Immm Ti3B4(001) on P3m1 CuScS2(11-20) | ML-r²SCAN+rVV10 with HSE06 band edges (remark: this method failed a lab check) | electron barrier height: 0.50 eV